Compound  Space group  Method  Electron effective mass m* [mₑ]
orthorhombic LaV2O5  #31  ML-r2SCAN+U  5.4
monoclinic CsAgCaCl4  #11  ML-r2SCAN+rVV10  0.50
cubic Mg7VO8  #225  ML-r2SCAN+U  0.37
rhombohedral K6RbTaAs2O11  #166  ML-DFT-r2SCAN  0.55
RbCoNpS3  P21/m  ML-r2SCAN+rVV10  3.5
monoclinic Mg4Ti2O9  #15  ML-r2SCAN+U  6.0
orthorhombic ZnBi4Si3O13  #62  ML-DFT-r2SCAN  0.91
monoclinic Mg3Cu3NiHgO8  #4  ML-DFT-r2SCAN  1.84
Ge2Se5  I41cd  ML-r2SCAN+rVV10  0.80
Li2AuNpO6  C2/m  ML-DFT-r2SCAN  3.6
cubic TiIrP  #216  ML-DFT-r2SCAN  0.62
AlOF  Cmcm  ML-DFT-r2SCAN  0.50
N5H8S2  P21/c  ML-r2SCAN+rVV10  1.76
rhombohedral InAsSe3  #160  ML-r2SCAN+rVV10  0.235
monoclinic Ca2Hf3S8  #12  ML-r2SCAN+rVV10  0.75
monoclinic Ag2Ga2S3Se  #5  ML-r2SCAN+rVV10  0.173
orthorhombic Cd3Zn2SSe4  #44  ML-r2SCAN+rVV10  0.127
orthorhombic C4H16Cl6B2Sn  #58  ML-r2SCAN+rVV10  1.30
Ca2ScAlSe5  Cmc21  ML-r2SCAN+rVV10  0.65
trigonal Co2Fe4O9  #165  ML-DFT-r2SCAN  6.8
orthorhombic CH4N3K  #62  ML-r2SCAN+rVV10  1.54
triclinic C10H10Br2Cl4CoAs2  #2  ML-r2SCAN+rVV10  14.4
C18H28N4O2Se2Si  P-1  ML-r2SCAN+rVV10  6.4
monoclinic Na3AcBi2S6  #12  ML-r2SCAN+rVV10  0.59
trigonal Ni2MnF6  #162  ML-r2SCAN+U  6.2
orthorhombic NaTlTiO4  #74  ML-DFT-r2SCAN  0.58
cubic Cs6K3Yb2YF18  #225  ML-DFT-r2SCAN  48
triclinic ZrPt7S16  #2  ML-r2SCAN+rVV10  0.72
monoclinic Sr4Ta2ZnSb2O15  #5  ML-DFT-r2SCAN  0.61
monoclinic PdZrF8  #7  ML-DFT-r2SCAN  4.5
Be2InGaCu2Se6  P21/c  ML-r2SCAN+rVV10  0.195
monoclinic copper niobate  #9  ML-r2SCAN+U  8.2